Estimates for ideal, clean interfaces

Q: What does ML-predicted r2SCAN+rVV10 give for body-centered cubic W(110) deposited on Co₂Si(101)?
A: The interface separation energy is 5.49 J/m2.

Q: What does ML-predicted r2SCAN+rVV10 give for HoRh(111) deposited on Pd(111)?
A: The interface separation energy is 3.75 J/m2.